# Neural-network predictions (not first-principles results)

GaSi2Pt2Rh4Au3 (space group P-6m2) / ML-r2SCAN / ρ0 × λ 14.3 ×10⁻¹⁶ Ω m²
In6MgSr (space group P4/mmm) / ML-r2SCAN / ρ0 × λ 16.9 ×10⁻¹⁶ Ω m²
Sr2DyZn3 (space group Cmmm) / ML-r2SCAN / ρ0 × λ 18.8 ×10⁻¹⁶ Ω m²
Al2Cu15Ca2 (space group R-3m) / ML-r2SCAN / ρ0 × λ 12.5 ×10⁻¹⁶ Ω m²
BaCu2CoSe4 (space group P-3m1) / ML-r2SCAN / ρ0 × λ 35.5 ×10⁻¹⁶ Ω m²
AuPt (space group Pmmm) / ML-r2SCAN / ρ0 × λ 7.9 ×10⁻¹⁶ Ω m²
Hf3Mg5Ag6 (space group Immm) / ML-r2SCAN / ρ0 × λ 16.1 ×10⁻¹⁶ Ω m²
Rh2Co3P2 (space group Cmmm) / ML-r2SCAN / ρ0 × λ 14.6 ×10⁻¹⁶ Ω m²